Estimated by a model fitted to DFT

surrogate r2SCAN+rVV10 predicts that I222 Ag2BaSnS4(001) covered by Pm-3m HoRh(110) (remark: this method failed a lab check: work of separation) has a separation work of 1.99 J/m². surrogate r2SCAN+rVV10 gives Pnnm RuAs2(010) covered by P-3m1 Ti2O(01-11) (remark: this method failed a lab check: work of separation) a separation work of 2.93 J/m². surrogate r2SCAN+rVV10 gives C2/m Sr2Ru3O10(10-1) covered by Pa-3 CoS2(100) a separation work of 1.01 J/m². surrogate r2SCAN+rVV10 predicts that I4_1/amd Sn(100) covered by Fm-3m Fe3Al(110) has a separation work of 2.3 J/m². surrogate r2SCAN+rVV10 predicts that I4_1md NbP(001) covered by P-3m1 Ta2C(10-10) has a separation work of 5.18 J/m². surrogate r2SCAN+rVV10 predicts that P31c Si3N4(10-10) covered by Fm-3m Co2MnGa(110) (remark: this method failed a lab check: work of separation) has a separation work of 2.63 J/m². surrogate r2SCAN+rVV10 gives R-3c ScBO3(10-11) covered by Cmc2_1 Zn2PN3(100) a separation work of 1.12 J/m². surrogate r2SCAN+rVV10 gives P4/mmm NbRu(111) on P2/c YTaO4(001) (remark: this method failed a lab check: work of separation) a separation work of 2.33 J/m². surrogate r2SCAN+rVV10 gives the Sr(111)/Na2O(111) interface (remark: this method failed a lab check: a work of adhesion's change between two substrates) an ideal work of separation (W_sep) of 0.36 J/m². surrogate r2SCAN+rVV10 predicts that P-3m1 AgScSe2(10-14) covered by Cmcm ZrGe2(001) (remark: this method failed a lab check: work of separation) has a separation work of 1.4 J/m². surrogate r2SCAN+rVV10 gives I-42d ZnGeP2(110) covered by Fm-3m PtIn2(110) (remark: this method failed a lab check: work of separation) a separation work of 1.38 J/m². surrogate r2SCAN+rVV10 predicts that Ibam SiS2(010) covered by Pm-3m ScRh3(110) (remark: this method failed a lab check: work of separation) has a separation work of 1.84 J/m². surrogate r2SCAN+rVV10 gives Pm-3m LaPd3(111) covered by Fm-3m Co2FeAl(111) a separation work of 2.88 J/m². surrogate r2SCAN+rVV10 predicts that I-42d CuInS2(101) covered by Im-3m Ta(110) (remark: this method failed a lab check: work of separation) has a separation work of 2.89 J/m². surrogate r2SCAN+rVV10 predicts that Pm-3m NiAl(110) on Pmn21 AgCd2GaS4(010) (remark: this method failed a lab check: work of separation) has a separation work of 1.18 J/m². surrogate r2SCAN+rVV10 gives Ni(001) on OsO2(110) (rutile structure) (remark: this method has passed no lab check, and failed one on pairs that react) an ideal work of separation (W_sep) of 2.85 J/m². surrogate r2SCAN+rVV10 predicts that Pnma IrGe(001) covered by Pm-3m MgPd(111) has a separation work of 2.7 J/m². surrogate r2SCAN+rVV10 gives P-3m1 TiS2(0001) covered by P6_3/mmc LiO(0001) a separation work of 0.76 J/m². surrogate r2SCAN+rVV10 gives P-31m Li2ZrF6(10-10) covered by Pnma GeSe(100) a separation work of 0.26 J/m². surrogate r2SCAN+rVV10 predicts that P4/mbm V3B2(100) covered by P4_2/mnm RuO2(100) has a separation work of 5.69 J/m². surrogate r2SCAN+rVV10 gives Im-3m V(110) covered by P6/mmm FeSn(20-21) a separation work of 3.53 J/m². surrogate r2SCAN+rVV10 predicts that C2/m CoGe(100) on P42/nmc HfO2(001) (remark: this method failed a lab check: work of separation) has a separation work of 0.84 J/m². surrogate r2SCAN+rVV10 gives P-31c Ti3O(0001) covered by Pm-3m HoHg(110) a separation work of 3.12 J/m². surrogate r2SCAN+rVV10 predicts that Cmc2_1 Cs2S3(010) covered by P4/nmm PaAs2(001) (remark: this method failed a lab check: work of separation) has a separation work of 0.43 J/m². surrogate r2SCAN+rVV10 predicts that P-62m TaN(11-20) covered by Fm-3m NdTe(100) has a separation work of 1.73 J/m². surrogate r2SCAN+rVV10 gives Pm-3m SrMnO3(111) covered by P6_3/mmc Ti2GaC(0001) (remark: this method failed a lab check: work of separation) a separation work of 4.78 J/m². surrogate r2SCAN+rVV10 gives Cmce CoGe2(201) on R-3c LaCuO3(10-14) a separation work of 2.09 J/m². surrogate r2SCAN+rVV10 gives Pm-3m RuAl(100) covered by P4/mmm CoPt(001) a separation work of 4.46 J/m². surrogate r2SCAN+rVV10 gives R-3m CuRhO2(01-12) covered by I4/mmm Gd2BiO2(001) (remark: this method failed a lab check: work of separation) a separation work of 3.36 J/m². surrogate r2SCAN+rVV10 predicts that P6_3/mmc AlTi4N3(0001) covered by Fm-3m Pd(110) has a separation work of 5.3 J/m². surrogate r2SCAN+rVV10 predicts that I-42m Cu2HgSiTe4(001) covered by I-42d AgAlSe2(101) has a separation work of 0.45 J/m². surrogate r2SCAN+rVV10 predicts that the Pd(111)/rock salt-type TaN(110) interface (remark: this method has passed no lab check, and failed one on pairs that react) has an ideal work of separation (W_sep) of 4.37 J/m².